| crystal | symmetry | functional | high-frequency relative permittivity |
|---|---|---|---|
| SrLi4Sb2As4O18 | P2 | ML-DFT-HSE06 | 2.91 |